Estimates, from a fitted model

For each compound: ML-estimated fundamental gap [electronvolts]; ML-estimated bulk modulus K [GPa]; ML-estimated elastic modulus [GPa]; ML-estimated Debye temperature θ_D [K]
Cl₃Nd₃O₆S, 5.41 82 80 320
AsNa₇S₆, 2.61 25.3 33 280
KZn2FeI2O3, 3.21 29.8 36 200
Cs₂Cd₀.₁₉Hg₅.₈₁S₇, 1.64 36.8 35 150
NiOPrTe, 0.91 76 90 230
Al₀.₇₁Cd₀.₂₉N, 3.47 182 250 630
CdSe₀.₅₉S₀.₄₁, 1.92 56 46 190
Mg₂Rb₂Te₃, 2.93 20.1 25 160
TiDy4Te4O4, 0.15 54 73 230
Cl₂Cs₂CuI₂, 1.70 13.9 15 110
C₂Mn₂MoN₄, 2.04 104 120 440
InAl₁.₆Ga₀.₄Se₄, 2.48 33.0 45 220
K₂NaNbS₄, 3.04 19.2 22 210
Na₂O₈Sn₂Zn₃, 3.24 115 140 420
BaGa2SnPt2Se8, 1.47 37.2 51 200
Al₃CeS₆, 2.39 52 68 340